Calculated results with some random noise added

approximate HSE06 predicts that the Mg-Mg pair (Mg_Hf–Mg_Hf) in m-HfO2 (remark: the host may rearrange around Mg_Hf–Mg_Hf(0)) has an E_bind ((Mg_Hf–Mg_Hf)[0] formed from Mg_Hf[0] + Mg_Hf[0], positive if bound) of 0.56 eV.